Machine-learning estimates, not calculations

compound, functional, interface separation energy [J m⁻²]
Pnma Cr3C(011) on P63/mmc Ti2AlN(0001), ML-estimated r2SCAN+rVV10, 5.45
orthorhombic ZrSi2(010) on a tetragonal Ni2B(211) substrate, ML-estimated r2SCAN+rVV10, 4.03